NdBiTeSeO in Cmc2_1 was studied in ML-r²SCAN shifted to the HSE06 gap, where its c-axis refractive index at 589 nm equals 4.03.
Ta2O5H2 in Cmmm was studied in ML-r²SCAN shifted to the HSE06 gap, where its c-axis refractive index at 589 nm equals 2.15.
Within ML-r²SCAN shifted to the HSE06 gap, Li2Sm3Tl3Ag4S9 in P-42_1c is found to have a c-axis refractive index at 589 nm of 2.94.
Within ML-r²SCAN+U shifted to the HSE06 gap, K4MoF7 in P2/c is found to have a c-axis refractive index at 589 nm of 1.47.
Ca2AgNi2(AsO4)3 in P2_1/c was studied in ML-r²SCAN+U shifted to the HSE06 gap, where its c-axis refractive index at 589 nm equals 1.87.
Na3Fe2Br9 in P6_3/mmc was studied in ML-r²SCAN+U+rVV10 shifted to the HSE06 gap, where its c-axis refractive index at 589 nm equals 2.18.
NaSnF5 in C2/c was studied in ML-r²SCAN shifted to the HSE06 gap, where its c-axis refractive index at 589 nm equals 1.37.
Within ML-r²SCAN shifted to the HSE06 gap, Ca8InGeSb3P2 in C2/c is found to have a c-axis refractive index at 589 nm of 3.80.
Li2TaBiMo2O11 in P2/m was studied in ML-r²SCAN shifted to the HSE06 gap, where its c-axis refractive index at 589 nm equals 2.21.
Within ML-r²SCAN shifted to the HSE06 gap, CsAgY2O4 in Cmcm is found to have a c-axis refractive index at 589 nm of 2.05.
Within ML-r²SCAN shifted to the HSE06 gap, KGa2Se3 in Cmcm is found to have a c-axis refractive index at 589 nm of 2.60.
Within ML-r²SCAN shifted to the HSE06 gap, Rb3Mg12Au3S20 in Amm2 is found to have a c-axis refractive index at 589 nm of 2.29.
Within ML-r²SCAN shifted to the HSE06 gap, NaUCuS3 in Cmcm is found to have a c-axis refractive index at 589 nm of 2.79.
Within ML-r²SCAN shifted to the HSE06 gap with spin–orbit coupling, KBaBi in Pnma is found to have a c-axis refractive index at 589 nm of 3.58.
CsGaPH in P3m1 was studied in ML-r²SCAN shifted to the HSE06 gap, where its c-axis refractive index at 589 nm equals 2.33.
Within ML-r²SCAN shifted to the HSE06 gap, Y3C5ON9 in C2/m is found to have a c-axis refractive index at 589 nm of 2.22.